Calculated results with some random noise added

| crystal | symmetry | system | theory | remark | result |
|---|---|---|---|---|---|
| bixbyite indium sesquioxide | Ia-3 | Ge substitutional on In next to a Ge substitutional on In (Ge_In–Ge_In) | approximate HSE06 | - | pairing energy for neutral defects (energy released on pairing) -0.07 eV |
| 4H-carborundum | P63mc | Be substitutional on Si next to a Be substitutional on Si (Be_Si–Be_Si) | approximate HSE06 | Be_Si–Be_Si can rearrange into a lower defect | pairing energy for Be_Si⁻ + Be_Si⁻ -> (Be_Si-Be_Si)²⁻ (energy released on pairing) -0.21 eV |
| antiferrodistortive strontium titanium oxide | - | Sc substitutional on Ti next to a La substitutional on Sr (Sc_Ti–La_Sr) | approximate HSE06 | sensitive to the host's soft mode; the perfect host can distort, which the reference lacks | pairing energy for neutral defects (energy released on pairing) 3.18 eV |
| elemental silicon (Si) | - | substitutional Te impurity next to a substitutional Al impurity (Te_Si–Al_Si) | approximate HSE06 | - | pairing energy for Al_Si⁻ + Te_Si²⁺ -> (Al_Si-Te_Si)⁺ (energy released on pairing) 1.38 eV |
| monoclinic zirconium oxide | - | F interstitial next to a La substitutional on Zr (F_i–La_Zr) | approximate HSE06 | the host may rearrange around La_Zr–F_i(0); the host may rearrange around F_i(0); F_i can rearrange into a lower defect | pairing energy for La_Zr⁰ + F_i⁰ -> (La_Zr-F_i)⁰ (energy released on pairing) 2.18 eV |
| cubic yttrium(III) oxide | - | Hf substitutional on Y next to a Hf substitutional on Y (Hf_Y–Hf_Y) | approximate HSE06 | - | pairing energy for neutral defects (energy released on pairing) 0.3 eV |
| ferroelectric orthorhombic hafnium dioxide | - | Ta substitutional on Hf next to a Sr substitutional on Hf (Ta_Hf–Sr_Hf) | approximate HSE06 | the host may rearrange around Sr_Hf–Ta_Hf(+1) | pairing energy for Sr_Hf⁰ + Ta_Hf⁺ -> (Sr_Hf-Ta_Hf)⁺ (energy released on pairing) -0.14 eV |
| 2H-tungsten(IV) selenide | - | Re substitutional on W next to a N substitutional on Se (Re_W–N_Se) | approximate HSE06 | the donor level of Re_W is probably too deep | pairing energy for N_Se⁻ + Re_W⁺ -> (N_Se-Re_W)⁰ (energy released on pairing) 0.33 eV |